Estimates, from a fitted model

For each compound: ML-estimated electrical resistivity [μΩ·cm]; ML-estimated Debye temperature [K]; ML-estimated bulk modulus B [gigapascals]; ML-estimated fusion temperature [K]; ML-estimated volume per atom [Å³]
Cr0.78Fe1.22As 258 350 130 1305 13.0
SiHoB2Ni2 47.8 450 176 1856 11.9
K0.97Y0.03 [#229] 10.3 90 3.42 353 74
GdCuPO 194 340 120 1783 15.1
Au1.7Ag0.1Mo6Se6 190 190 46.0 1182 21
NiScGa3Ge [#139] 43.2 340 99 1069 16.3
Ho0.99Dy0.01AgGe 100 310 93 1726 20
MgGe2 54 300 54 896 21
Rh1.08Ge0.97Si0.03 111 340 166 1497 14.8
Zr2BSe 67 410 140 2263 17.3
NbCdGe 79 330 120 1512 17.8
Ti0.92Gd0.08As 171 400 116 1951 17.7
V4GeSb2 265 320 94 1636 16.8
LuGa2Fe2 89 300 105 1437 15.9
Li2CeGe2N2 101 380 75 1322 14.9
EuNiAsO 508 250 70 1520 17.1